Estimated by a model fitted to DFT

Nb₄N₅(001) [I4/m] on top of HgCdTe₂(100) [P-4m2] [zincblende (110)] by surrogate r2SCAN+rVV10 (remark: this method failed a lab check: work of separation) -> work of separation 0.7 J/m²
Pnma LaCrO3(100) on Pm-3m SrTiO3(110) by surrogate r2SCAN+rVV10 -> work of separation 3.2 J/m²
Zr₅Si₃(0001) [P6₃/mcm] on top of Nb(111) [Im-3m] by surrogate r2SCAN+rVV10 -> work of separation 4.5 J/m²
TaB(010) [Cmcm] on top of TeO₂(110) [P4₁2₁2] by surrogate r2SCAN+rVV10 (remark: this method failed a lab check: work of separation) -> work of separation 3.7 J/m²